All values below are estimates from a machine-learned model of what the named method would give, not calculations or measurements. Some random noise has been added.

The surrogate r2SCAN+rVV10 value of the relaxed work of separation for Ca(001)/ScB2(10-11) (aluminium diboride structure) with 2.4e14 atoms/cm² of O between film and substrate (remark: this method has passed no lab check, and failed one on pairs that react) is 1.7 J/m².
In the case of an extra Ag atom between lattice sites and the Cu_Cd substitutional defect side by side in CdTe, the binding energy (drop in energy from two distant neutral defects to one neutral pair) from surrogate HSE06 is 1.2 eV.
At the surrogate HSE06 level, the overall cluster binding energy (all species neutral, positive when more stable than the fully separated parts) for the vacancy-centred As2PV cluster in Si (Fd-3m) is 4.86 eV.
Our surrogate r2SCAN+rVV10 estimate of the relaxed separation work (lower of the values for leaving the impurity on the film or on the substrate) for the W(110)/X1 oxyorthosilicate-type La2SiO5(-101) junction incorporating Ti impurities at 4.1e14 cm⁻² (remark: this method failed a lab check: a work of adhesion's change between two substrates) is 1.78 J/m2.
For the Se_Si substitutional defect at the buried interface of amorphous ZrO1.71N0.19-covered SiGe3(001) (remark: an idealized interface; a learned potential made the glass), we find the surrogate r2SCAN dopant segregation energy (positive if the dopant prefers the semiconductor interior to every interface site) to be -2.5 eV.
As for a single Sb atom replacing Si where amorphous Mg0.8Al0.2O1.1 meets Si(001) (remark: an idealized interface; a learned potential made the glass), the dopant segregation energy (best interface site relative to the semiconductor interior, negative if the interface is preferred) with surrogate r2SCAN comes out at 0.07 eV.
The surrogate HSE06 pair binding energy for SiGe containing an extra O atom between lattice sites and substitutional F on the Ge site as nearest neighbours (remark: all defects neutral) is 2.6 eV.
With surrogate HSE06, the capture energy (drop in energy on adding one neutral interstitial to the neutral cluster) for one Sc atom in an interstitial position bound to a dopant-vacancy complex of composition Ga2V in Si is 2.7 eV.
Based on surrogate r2SCAN, the segregation energy (best interface site versus semiconductor bulk, negative values favour pile-up) for the Y3Si5/SiGe(001) heterointerface hosting the Mo interstitial (remark: an idealized interface) is estimated at about -1.30 eV.
Density functional theory with surrogate HSE06 puts the neutral-pair binding energy (positive when the pair is more stable than its separate neutral parts) for the 1NN complex of one Ag atom in place of a host Si atom with substitutional Sb in silicon at 1.17 eV.
For the binding energy (neutral pair relative to its separate neutral parts, positive if bound) for an extra Ta atom between lattice sites as a nearest neighbour of one Ta atom in place of a host Si atom in SiGe, the surrogate HSE06 value is 1.9 eV.
Using surrogate HSE06, we find that the pair binding energy for the Sr_Si substitutional defect and one Sc atom in place of a host Ge atom side by side in SiGe, ordered as zinc blende (the real alloy is random) (remark: all defects neutral) is about 2.8 eV.
The pair binding energy that surrogate HSE06 assigns to Bi on the S sublattice immediately neighbouring an extra S atom on the monolayer in monolayer MoS2 (remark: all defects neutral) is about 0.5 eV.
Q: What is the surrogate HSE06 defect binding energy (pair and separate parts all uncharged, positive means bound) for Au at an interstitial site in the first coordination shell of substitutional As on the O site in hafnon, HfSiO4? A: about 2.2 eV.
